Learned estimates of DFT results for materials that may not exist

With ML-r²SCAN+rVV10, we obtain for Sb (0001) on LiYF₄ (101) (scheelite type) an interfacial distance of 2.67 Å.

Calculations on CuAu (101) on Al-terminated LiAlO₂ (101) (γ-LiAlO2 type) with ML-r²SCAN+rVV10 yield an interfacial distance of 1.74 Å.

Calculations on Pd (001) on BaSO₄ (100) (baryte type) with ML-r²SCAN+rVV10 yield an interfacial distance of 1.95 Å.

With ML-r²SCAN+rVV10, we obtain for Mo (110) on PdCoO₂ (011̄2) (delafossite type) an interfacial distance of 1.67 Å.

With ML-r²SCAN+rVV10, we obtain for Re(0001) on MoSi2(101) (molybdenum disilicide structure) an interfacial distance of 1.87 Å.

With ML-r²SCAN+rVV10, we obtain for Ir (111) on YOF (0001) (rhombohedral oxyfluoride type) an interfacial distance of 2.49 Å.

With ML-r²SCAN+rVV10, we obtain for Pt3Sn(111) on NaTaO3(120) (orthorhombic perovskite structure) an interfacial distance of 2.07 Å.

Calculations on TiN (001) on V-terminated VB₂ (0001) (aluminium diboride type) with ML-r²SCAN+rVV10 yield an interfacial distance of 2.05 Å.

Calculations on Zr (0001) on MoN (101̄0) (δ-MoN type) with ML-r²SCAN+rVV10 yield an interfacial distance of 1.49 Å.

With ML-r²SCAN+rVV10, we obtain for Ce(001) on V-ended VB2(0001) (aluminium diboride structure) an interfacial distance of 2.54 Å.

Calculations on Cu₃Au (111) on LaScO₃ (100) (orthorhombic perovskite type) with ML-r²SCAN+rVV10 yield an interfacial distance of 2.01 Å.

Calculations on Bi(0001) on PbF2(110) (fluorite structure) with ML-r²SCAN+rVV10 yield an interfacial distance of 3.22 Å.